Properties predicted by machine learning for materials that may not exist (not calculations).

* FeBaLiF₆ [P312, trigonal], neutral vacancy on the Ba sublattice (VBa), Ba-rich: ML-r2SCAN+U formation enthalpy 13.75 eV
* GdCuP [P-6m2], neutral P vacancy, P-rich: ML-r2SCAN formation enthalpy 4.07 eV
* VFeCa₂O₆ [P2₁/c, monoclinic], neutral vacancy on the O sublattice (v_O), O-rich: ML-r2SCAN formation enthalpy 3.16 eV
* Cd₄Ca₇Sb₄S₅ [R3̄m, rhombohedral], neutral vacancy on the S sublattice (VS), S-rich: ML-r2SCAN+rVV10 formation enthalpy 5.38 eV
* ZrCu₂Se₂S [C2/m, monoclinic], neutral vacancy on the S sublattice (VS), S-rich: ML-r2SCAN formation enthalpy 3.49 eV
* NbVFe [Imma], neutral Fe vacancy, Fe-rich: ML-r2SCAN formation enthalpy 2.78 eV
* Ba3In6O11F2 [P21], neutral Ba vacancy, Ba-rich: ML-r2SCAN formation enthalpy 9.41 eV
* SnCoMg₁₄ [P6̄m2, hexagonal], neutral vacancy on the Mg sublattice (VMg), Mg-rich: ML-r2SCAN formation enthalpy 0.41 eV
* BeHg₃Te₄ [P4̄3m, cubic], neutral vacancy on the Te sublattice (VTe), Te-rich: ML-r2SCAN+rVV10 formation enthalpy 1.47 eV
* Ag₂InCdAlS₅ [R3m, rhombohedral], neutral vacancy on the S sublattice (VS), S-rich: ML-r2SCAN+rVV10 formation enthalpy 1.52 eV
* Al₂HfY₂Te₅S₂ [P2₁/c, monoclinic], neutral vacancy on the Te sublattice (VTe), Te-rich: ML-r2SCAN+rVV10 formation enthalpy 3.09 eV
* CoDySi [P4/nmm, tetragonal], neutral vacancy on the Si sublattice (VSi), Si-rich: ML-r2SCAN formation enthalpy 3.75 eV